Neural-network predictions for materials that may not exist (not calculations)

- ScB$_{12}$/InP(100) contact: ML-DFT-r2SCAN interface energy 1.36 J/m²
- TiN/AlP(001) contact: ML-DFT-r2SCAN interface energy 1.81 J/m²
- YGa$_{2}$/In$_{2}$AsP(001) contact: ML-DFT-r2SCAN interface energy -0.15 J/m²
- Y$_{5}$Sn$_{3}$/H-terminated diamond(110) contact: ML-DFT-r2SCAN interface energy 0.17 J/m²
- ScGa/O-terminated diamond(100) contact: ML-DFT-r2SCAN interface energy -5.96 J/m²
- YSn3 on Ga2AsP(001): ML-DFT-r2SCAN interface energy 0.07 J/m²
- LaGe/GaN(000-1) contact: ML-DFT-r2SCAN interface energy 0.95 J/m²
- TiCu/InP(110) contact: ML-DFT-r2SCAN interface energy -0.67 J/m²